Surrogate-model predictions (not calculations).

- Ti₂FeNiSb₂ (space group #160): ML-DFT-HSE06 bandgap calculated with spin–orbit coupling (SOC) 1.24 eV
- LiGaF₄ (space group #14): ML-DFT-r2SCAN energy difference between the first and second conduction bands 2.33 eV
- Sc₃PdO₂ (space group #123): ML-DFT-r2SCAN visible transmittance T_vis at a film thickness of 10 nm 60.9 %
- Ca2AcTaN4 (space group Pmn21): ML-DFT-r2SCAN effective electron mass in the c direction 0.60 m0
- KPb2InCl6 (space group R3): ML-r2SCAN+rVV10 shifted to the HSE06 gap E_onset (direct absorption, α = 10/μm) 4.10 eV
- Sn₂AsSe (space group #166): ML-DFT-r2SCAN cohesive energy 3.16 eV/atom
- NiMgO2 (space group P21/c): ML-r2SCAN+U E(lowest non-FM order) − E(FM) -47 meV per magnetic atom
- lutetium arsenate (space group #15), vanadium-on-arsenic substitution, growth conditions giving the lowest defect formation energy: ML-r2SCAN with HSE06 band edges (remark: further charges may be stable) defect formation energy of the +2 charge state for E_F at the valence band edge -1.30 eV
- RbTl₃O₂ (space group #12): ML-r2SCAN+rVV10 shifted to the HSE06 gap Δn(λ → ∞) 0.170
- Ra2MgAu3F15 (space group I4/mcm): ML-r2SCAN and HSE06 highest LO frequency of the IR-active modes 652 cm^-1
- LiZr₂RhIrCuSn₂ (space group #115): ML-r2SCAN+rVV10 R at λ = 633 nm 48.0 %
- Rb2Na6Fe11SnGe5O34 (space group P1): ML-r2SCAN+U saturation magnetic polarisation J_s 0.051 T
- CaLaMg4 (space group I-4m2): ML-DFT-r2SCAN wavelength of the dip in R(λ) 455 nm
- CaMn₇I₁₂Cl₄ (space group #36): ML-r2SCAN+rVV10 shifted to the HSE06 gap direct contribution to the absorption coefficient at 589 nm 0.0 per μm
- Sc3CoCd2 (space group P-3m1): ML-DFT-r2SCAN product of resistivity and electron mean free path along the most favourable axis 17.1 ×10⁻¹⁶ Ω m²
- Ce₄N₂Se₃ (space group #15): ML-DFT-r2SCAN C13 41 GPa
- MgGe₂(AsO₄)₂ (space group #2): ML-r2SCAN+U shifted to the HSE06 gap Δn(λ → ∞) 0.071
- Mn3Cd2In (space group P2/c): ML-DFT-r2SCAN cohesive energy 2.40 eV/atom
- NiVW₁₄ (space group #65): ML-DFT-r2SCAN imaginary dielectric function ε_2 (interband only) at 3 eV 20.3
- RuIr₂Au₄ (space group #139): ML-DFT-r2SCAN imaginary dielectric function ε_2 (interband only) at 1 eV 61
- IrGaAu (space group Cm): ML-DFT-r2SCAN θ_Debye 251 K
- Y₂PtS (space group #166): ML-DFT-r2SCAN R at λ = 633 nm 33.9 %
- Hf₃NiRhPtAl₃ (space group #8): ML-DFT-r2SCAN product of resistivity and electron mean free path along the most favourable axis 9.0 ×10⁻¹⁶ Ω m²
- La₆ScAl₅ (space group #12): ML-r2SCAN+rVV10 solar-weighted absorptance of an optically thick sample 38.2 %